amorphous WTaOxNy (W:Ta = 92:8, O:N = 28:72) | ML-r2SCAN+rVV10 (remark: a learned potential made the glass) | Young's modulus: 133 GPa